Calculated results with some random noise added

We ran approximate HSE06 hybrid DFT on the Ga–Ga complex (Ga<sub>Cd</sub>–Ga<sub>Cd</sub>) in zinc-blende cadmium telluride (space group F-43m, no. 216) and found that its transition level ε(2+/0) measured from the VBM is 1.36 eV.
We ran approximate HSE06 hybrid DFT on C on Si's site next to Zn on Si's site in diamond cubic Si (space group Fd-3m) and found that its transition level ε(-/2-) measured from the VBM is 1 eV.
When a N dopant on an O site (N<sub>O</sub>) in zircon-type hafnium silicate is calculated with approximate HSE06 hybrid DFT, the transition level ε(2+/+) measured from the VBM is 0.89 eV.
We ran approximate HSE06 hybrid DFT on a Be dopant on a Ga site (Be<sub>Ga</sub>) in monoclinic gallium oxide and found that its transition level ε(0/-) measured from the VBM is 0.85 eV.